CsCuS in C2/m, no. 12; ML-r2SCAN+rVV10 shifted to the HSE06 gap; direct optical absorption coefficient α at λ = 589 nm 0.1 per μm
EuB4O7 in P2_1, no. 4; ML-r2SCAN shifted to the HSE06 gap; direct optical absorption coefficient α at λ = 589 nm 0.0 per μm
Dy3GeGaS7 in P6_3, no. 173; ML-r2SCAN shifted to the HSE06 gap; direct optical absorption coefficient α at λ = 589 nm 0.0 per μm
Ca4TiCu2Si8O24 in C2/c; ML-r2SCAN shifted to the HSE06 gap; direct optical absorption coefficient α at λ = 589 nm 0.0 per μm
ordered Li0.5K0.5S in R-3m, no. 166; ML-r2SCAN shifted to the HSE06 gap; direct optical absorption coefficient α at λ = 589 nm 0.0 per μm
C24H30B2N2O2 in P-1; ML-r2SCAN+rVV10 shifted to the HSE06 gap; direct optical absorption coefficient α at λ = 589 nm 0.0 per μm
Fe3CuP3OsO15 in P4/n, no. 85; ML-r2SCAN+U shifted to the HSE06 gap; direct optical absorption coefficient α at λ = 589 nm 0.2 per μm
Ga11N5O28 in C2/m; ML-r2SCAN shifted to the HSE06 gap; direct optical absorption coefficient α at λ = 589 nm 0.0 per μm
Hf2N2Po in P42/nmc; ML-r2SCAN shifted to the HSE06 gap; direct optical absorption coefficient α at λ = 589 nm 2.6 per μm
(NO)(PF6) in I2_13, no. 199; ML-r2SCAN shifted to the HSE06 gap + spin-orbit coupling; direct optical absorption coefficient α at λ = 589 nm 0.0 per μm
CaB2S3O13 in P2_1/m, no. 11; ML-r2SCAN shifted to the HSE06 gap; direct optical absorption coefficient α at λ = 589 nm 0.0 per μm
C20H28Li2N4O10S2 in Pba2, no. 32; ML-r2SCAN+rVV10 shifted to the HSE06 gap; direct optical absorption coefficient α at λ = 589 nm 0.0 per μm
Ti3OF11 in Pc, no. 7; ML-r2SCAN+U+rVV10 shifted to the HSE06 gap; direct optical absorption coefficient α at λ = 589 nm 0.0 per μm
Ba5Ge2Sb6 in P3, no. 143; ML-r2SCAN+rVV10 shifted to the HSE06 gap; direct optical absorption coefficient α at λ = 589 nm 27.7 per μm
PbZnPdF6 in P312, no. 149; ML-r2SCAN shifted to the HSE06 gap; direct optical absorption coefficient α at λ = 589 nm 0.0 per μm
Be4N2HF in I-42m; ML-r2SCAN+rVV10 shifted to the HSE06 gap; direct optical absorption coefficient α at λ = 589 nm 0.0 per μm